Si0.28Mg0.27La0.24Sr0.21O1.4 glass; ML-r²SCAN (remark: a learned potential made the glass); predicted E_g (with band tails): 4.11 eV